a-C61B27N8P4 (density 3.049 g/cm³) by ML-DFT-r2SCAN (remark: a learned potential made the glass) → static dielectric constant 13.4
amorphous Te90Bi10 oxide by ML-DFT-r2SCAN (remark: a learned potential made the glass) → static dielectric constant 24.3
a-SiO2-Ga2O3-In2O3-ZnO (14.5 mol% Ga2O3, 11.3 mol% In2O3 and 7.5 mol% ZnO, balance SiO2) by ML-DFT-r2SCAN (remark: a learned potential made the glass) → static dielectric constant 7.35
a-Si0.85Sr0.15O0.13N1.15 by ML-DFT-r2SCAN (remark: a learned potential made the glass) → static dielectric constant 9.6
amorphous Zn46Si23Ge16W15 oxide by ML-DFT-r2SCAN (remark: a learned potential made the glass) → static dielectric constant 9.0
a-In2O3-B2O3-SnO2-GeO2 (24.3 mol% GeO2, 22.1 mol% In2O3 and 20.7 mol% B2O3, balance SnO2) by ML-DFT-r2SCAN (remark: a learned potential made the glass) → static dielectric constant 11.0
a-Si0.46B0.27Ba0.27O0.56N0.69 by ML-DFT-r2SCAN (remark: a learned potential made the glass) → static dielectric constant 9.4
amorphous Al58Ca28P14 oxide by ML-DFT-r2SCAN (remark: a learned potential made the glass) → static dielectric constant 8.5
amorphous Si71K29 oxide by ML-DFT-r2SCAN (remark: a learned potential made the glass) → static dielectric constant 5.43
amorphous B2O3/TiO2-doped SiO2 (13 mol% B2O3 and 10.2 mol% TiO2) by ML-DFT-r2SCAN (remark: a learned potential made the glass) → static dielectric constant 4.12
a-SnO2-MgO-ZnO-Al2O3 (22.9 mol% MgO, 21.9 mol% ZnO and 4.2 mol% Al2O3, balance SnO2) by ML-DFT-r2SCAN (remark: a learned potential made the glass) → static dielectric constant 13.4
a-Ga2O3-SnO2-ZrO2 (28.2 mol% Ga2O3 and 16.7 mol% ZrO2, balance SnO2) by ML-DFT-r2SCAN (remark: a learned potential made the glass) → static dielectric constant 14.3
amorphous Sb42Ge5Se53 by ML-DFT-r2SCAN (remark: a learned potential made the glass) → static dielectric constant 26.4
amorphous C45B55 at 2.467 g/cm³ by ML-DFT-r2SCAN (remark: a learned potential made the glass) → static dielectric constant 14.6
amorphous B88Si12 oxynitride with 42% N by ML-DFT-r2SCAN (remark: a learned potential made the glass) → static dielectric constant 4.39
a-S32Ge31Sb26Se11 by ML-DFT-r2SCAN (remark: a learned potential made the glass) → static dielectric constant 21.3